Approximate values from a learned model (not first-principles results).

ML-r2SCAN predicts that MnRuLiO [F-43m] has a Poisson's ratio (μ) of 0.284.

ML-r2SCAN gives TaCo3Ge [Cmcm] a Poisson's ratio (μ) of 0.296.